1. Mg₀.₃₇₅Cd₀.₁₂₅Zn₀.₅O–In₀.₁₂₅Al₀.₁₂₅Ga₀.₇₅N heterointerface, (10−10) orientation, at the in-plane lattice constant of GaN: ML-HSE06 + spin-orbit coupling (remark: this method failed a lab check) conduction band discontinuity ΔEc (positive if higher in the second layer) -0.01 eV